Surrogate-model predictions

According to ML-estimated r2SCAN+rVV10, a film of Ni(001) on TaN-terminated Ta$_{2}$N($\bar{1}$2$\bar{1}$1) (remark: this method has passed no lab check, and failed one on pairs that react) has a reversible work per unit area to separate the interface into two free surfaces of 4.78 J/m2.

According to ML-estimated r2SCAN+rVV10, NbIr$_{3}$(110) on top of NiAl(110) has a work per unit area to separate the interface into two free surfaces of 4.99 J/m2.

At the ML-estimated r2SCAN+rVV10 level, Pm-3m UO3(100) on C2/c Ba2ZnO3(001) shows a work per unit area to separate the interface into two free surfaces of 1.66 J/m2.

At the ML-estimated r2SCAN+rVV10 level, Tm(10$\bar{1}$0) on top of DyH$_{2}$(110) shows a work per unit area to separate the interface into two free surfaces of 1.76 J/m2.